formula  space group  theory  reflectance (650 nm) [%]
MnRh2Ir  P4/mmm  ML-DFT-r2SCAN  73.5